Approximate values: calculated results with some random noise added.

Note on C on O's site next to Hf on Si's site in alpha-quartz SiO2 (P3221) (remark: C_O–Hf_Si(+3) has rearranged away from the named sites; C_O–Hf_Si(+3) may not be converged; C_O–Hf_Si(+2) may not be converged; the host may rearrange around C_O–Hf_Si(+2); the host may rearrange around C_O–Hf_Si(+3)): (+3/+2) charge transition level above the VBM with approximate r²SCAN is about 0.5 eV.
For Ge migration by the interstitial mechanism in LaAlO3 (R-3c, rhombohedral, charge +4), the approximate r²SCAN 3D migration energy Em (upper bound) is 1.5 eV.
Approximate HSE binding energy (energy cost of separating the pair) for neutral defects for the N_O-Cl_O complex in Cu2O (Pn-3m) (remark: Cl_O–N_O can rearrange into a lower defect): about 1.86 eV.
If approximate r2SCAN+rVV10 with HSE06 band edges is used for a bilayer with Mo0.5W0.5Se2 on top of WTe2 (remark: this method failed a lab check: barrier for holes), the resulting valence band offset ΔEv (positive if lower in Mo0.5W0.5Se2) is 0.87 eV.
We consider migration of the vanadium interstitial in θ-Al2O3 (C2/m, triply positive, unpaired electrons: 2), for which the approximate r²SCAN E_mig along [0 1 0] is about 0.1 eV.
Approximate r²SCAN predicts the migration barrier for 3D percolation for migration of the Cl interstitial in rutile TiO2 (P42/mnm, singly negative) (remark: r2SCAN's barrier changed by +0.42 eV from the smaller supercell to the larger, so it may not be converged in the cell's size; In r2SCAN another form that isn't compact lies up to 0.5 eV below the one that the barrier counts from) to be 1.0 eV.
This section concerns a bilayer with HfSSe on top of Mo0.75W0.25Se2 (remark: this method failed a lab check: barrier for holes), whose valence band offset ΔEv (positive if lower in HfSSe) in approximate r2SCAN+rVV10 with HSE06 band edges is about 0.65 eV.
For the B_Si-B_Si complex in zinc-blende SiGe (F-43m, ordered mixed crystal) (remark: B_Si–B_Si(-2) can rearrange into a lower defect; B_Si(-1) can rearrange into a lower defect), approximate HSE gives the binding energy (energy cost of separating the pair) for neutral defects as -0.16 eV.
For migration of the Sb interstitial in rhombohedral LaAlO3 (R-3c, singly positive) (remark: r2SCAN's barrier changed by -0.58 eV from the smaller supercell to the larger, so it may not be converged in the cell's size; The lowest form's or the saddle's largest moves, in the smaller cell and then in HSE06, add up to over 0.8 Å, so HSE06's value is less sure), the migration barrier for 3D percolation at the approximate r²SCAN level of theory is 2.24 eV.
The table lists the approximate HSE (+5/+3) charge transition level above the VBM for S on O's site next to interstitial Li in beta-Ga2O3 (C2/m) (remark: S_O–Li_i(+5) may not be converged) as 1.32 eV.
Here the energy of the highest saddle point for an impurity jump for V_Al-mediated Mg_Al diffusion in zinc-blende AlAs (F-43m, net charge -4) (remark: The guest and the vacancy have formal charges of one sign, so they may repel, and be kept together only by the definition; In r2SCAN a form with the empty site further from the guest, or the host further rearranged, lies up to 0.3 eV below the lowest compact form; The r2SCAN search in 216 sites also met a path whose top is at only about 1.5 eV) is given by approximate HSE as 0.80 eV.
Approximate HSE predicts the binding energy (energy cost of separating the pair) for Nb_Hf^{•} + S_O^{••••} -> (Nb_Hf–S_O)^{•••••} for Nb on Hf's site next to S on O's site in monoclinic HfO2 (P21/c) (remark: a level of Nb_Hf–S_O may be missing) to be -0.4 eV.
Going by approximate r²SCAN, the grain boundary segregation energy per defect for a Σ = 3 (112) boundary in molybdenum with one S_Mo per 2× cell at the site of large free volume should be -1.56 eV.
The energy difference ΔE for Si-site substitution in the first Si0.75Ge0.25 atomic layer, measured from the main interface site obtained with approximate r²SCAN for tin substituted for germanium or silicon at the interface of Si0.75Ge0.25 grown on Si(110) (1.19×10¹⁴ cm⁻²) (remark: the alloy is an ordered stand-in) is about 0.04 eV.
For the V_O-N_O complex in α-Al2O3, the E(d = 4.34 Å) − E(nearest pair) for q = +1 (lowest found) at the approximate r²SCAN level of theory is about 0.94 eV.
